formula	method	remark	rigid work of separation [J/m2]
interface between Sb₃Pt and amorphous Al₂O₃	ML-DFT (r2SCAN)	a learned potential made the glass	0.20
interface between crystalline Nb₃VN₄ and amorphous ZrO₂, with 7 interfacial O atoms per nm²	ML-DFT (r2SCAN)	a learned potential made the glass	4.10
ZnSc on amorphous ZrO2	ML-DFT (r2SCAN)	a learned potential made the glass	3.97
interface between W₃Al and amorphous ZrO₂, with 2 interfacial O atoms per nm²	ML-DFT (r2SCAN)	a learned potential made the glass	3.24
interface between Cd₃Mo and amorphous Al₂O₃	ML-DFT (r2SCAN)	a learned potential made the glass	0.59
interface between Zn₃Sb and amorphous Al₂O₃, with 2 interfacial O atoms per nm²	ML-DFT (r2SCAN)	a learned potential made the glass	1.60
interface between crystalline Ta₃ZrN₄ and amorphous SiO₂	ML-DFT (r2SCAN)	a learned potential made the glass	0.56
crystalline HfYN2 on amorphous HfO2	ML-DFT (r2SCAN)	a learned potential made the glass	2.49
interface between Pt₃Co and amorphous Al₂O₃, with 4.5 interfacial O atoms per nm²	ML-DFT (r2SCAN)	a learned potential made the glass	1.79
crystalline NbAlN2 on amorphous HfO2	ML-DFT (r2SCAN)	a learned potential made the glass	2.95
La3In on amorphous ZrO2	ML-DFT (r2SCAN)	a learned potential made the glass	3.59
interface between Sc₃La and amorphous Al₂O₃	ML-DFT (r2SCAN)	a learned potential made the glass	4.01